This document contains no calculations or measurements, only machine-learned estimates of what each named method would give. Some random noise has been added.

[estimated DFT-r2SCAN] The work of separation (relaxed, with the impurity staying on whichever surface gives the lower energy) for the Pt(111)/RuO2(100) boundary decorated with an amount of H equivalent to 0.60 ML (remark: not checked against measurements) is 1.0 J/m2.
For a system consisting of the complex formed by a substitutional tungsten dopant and a substitutional titanium dopant in diamond-cubic Ge (Fd-3m), the estimated DFT-HSE06 binding energy of the complex (neutral pair from neutral constituents, energy cost of separating the pair) is 1.3 eV.
Density functional theory with estimated DFT-HSE06 puts the pair binding energy for neutral defects (positive = bound) for Y on Ge's site next to interstitial Pd in alpha-quartz GeO2 (P3121) at 4.6 eV.
With estimated r²SCAN+rVV10, the relaxed separation energy per unit area for Pd(001)/InTaO4(-111) with 4.2 atoms/nm² of B between film and substrate (remark: this method failed a lab check: a work of adhesion's change between two substrates) is 1.5 J/m2.
With estimated r²SCAN+rVV10, the work of separation for an interface holding C at a coverage of 0.83 ML between NiAl(110) and MoC(10-10) (remark: this method has passed no lab check, and failed one on pairs that react) is 2.5 J/m2.
The estimated DFT-r2SCAN prediction for the solute segregation energy (energy with the dopant at its preferred interface site less that with it in the semiconductor) of the Zn-on-Ge substitution at an interface site in the Fe/Ge(110) stack (remark: an idealized interface) is -0.93 eV.
The binding energy (neutral defects, energy cost of separating the pair) obtained with estimated DFT-HSE06 for a vacancy of In next to Cl on P's site in zinc-blende InP (F-43m) is about 2.7 eV.
Within estimated r²SCAN+rVV10, the relaxed work of separation (cost per unit area of detaching the film, with the impurity on the more favourable face) for the interface between Ag(001) and TiN(001) containing 1.1e15 H atoms per square centimetre (remark: this method has passed no lab check, and failed one on pairs that react) comes to about 1.3 J/m2.
As for an overlayer of Tl(0001) on W2C(101) with 12.5 atoms/nm² of S at the buried interface (remark: this method has passed no lab check, and failed one on pairs that react), the film-substrate work of separation (including relaxation, with the impurity remaining on the surface where it is more stable) with estimated r²SCAN+rVV10 comes out at 0.8 J/m2.
In estimated DFT-r2SCAN, the interface segregation energy associated with the W_i defect at the V (bcc)/Si(110) interface (remark: an idealized interface) is -3.2 eV.
The estimated DFT-HSE06 result for the trap binding energy (last interstitial only, all species neutral, positive if trapped) of interstitial Zn bound to a dopant-vacancy complex of composition NV in diamond-cubic germanium is about 4.55 eV.
